According to ML-r²SCAN+rVV10, platinous bromide (space group P21/c, #14) has a hole effective mass of 2.1 m₀.